Estimated by a model fitted to DFT

Formula  Method  Work of separation [J/m²]
B6As(10-11)/ZrS3(001) interface  surrogate r²SCAN+rVV10  1.36
Pr2O2S(0001)/RbDyO2(10-14) interface  surrogate r²SCAN+rVV10  1.01